Surrogate-model predictions

| crystal | theory | work of separation [J/m²] |
|---|---|---|
| η′-Cu6Sn5(001) grown on hexagonal ScB2(11-20) | ML-predicted r2SCAN+rVV10 | 3 |
| cubic SnTe(111) grown on cubic Si(111) | ML-predicted r2SCAN+rVV10 | 1.2 |
| I4/mcm TiSb2(101) on Pnma ZrGe(010) | ML-predicted r2SCAN+rVV10 | 2 |
| cubic ThN(111) grown on tetragonal W2B(101) | ML-predicted r2SCAN+rVV10 | 3.9 |